Estimates, from a fitted model

For each compound: ML-estimated highest zone-centre phonon frequency [wavenumbers]; ML-estimated formation enthalpy [eV atom⁻¹]; ML-estimated incompressibility [GPa]; ML-estimated Debye temperature Θ_D [kelvin]
Na2ZrP3FeO12 | 1190, -2.65, 72, 494
RhKRbC2 | 1788, -0.03, 34, 218
Mg3Al2Ge3 | 303, -0.23, 61, 361
disodium hexabromoplatinate | 248, -1.02, 16, 131
InP2 (C2/m) | 419, -0.23, 61, 294
Fe3S2 | 384, -0.42, 100, 365
IrSr3O7 | 737, -2.16, 100, 357
CaH2N2O5 | 2407, -1.03, 29, 324
CoCSN | 2027, 0.07, 49, 329
ZnY2CaO5 | 678, -3.31, 130, 483
HoLiSe2 | 242, -1.91, 44, 247
F2 | 1108, -0.22, 4.0, 157
RuTiY2O7 (Fd-3m) | 763, -3.05, 200, 524
Ir2FeO4 (P42/mbc) | 646, -1.01, 190, 324
ZrCoAs | 299, -0.93, 170, 440
I0.75Br0.25 (Cmce) | 216, -0.12, 7.8, 103
RbNbS2O7 | 1135, -1.98, 24, 283
TiSiTe4 (Cmc21) | 418, -0.51, 26, 187
SrP2Be2 (P-3m1) | 558, -0.85, 77, 515
Cd2SiS4 | 534, -0.82, 47, 248
Au0.85Si0.15 | 220, 0.00, 140, 146
RbMn3Mo2O8(OH)6 | 2422, -1.70, 39, 316
BaCS3 | 1167, -1.13, 26, 206
Sc2Ba3SO5 | 667, -3.34, 90, 339
AgC2Cl | 1668, 0.12, 22, 180
PbZr0.98Ti0.02O3 | 745, -2.69, 120, 358
FSe | 465, -0.97, 11, 148
Rb2Te0.9S0.1Cl6 | 333, -1.38, 16, 159
Bi8S3 | 203, -0.16, 44, 147
Hg6Cu3Te4Cl10 | 278, -0.60, 26, 138
Rb2LiMnC6N6 | 2124, -0.22, 24, 244
thallic arsenate | 890, -1.19, 74, 273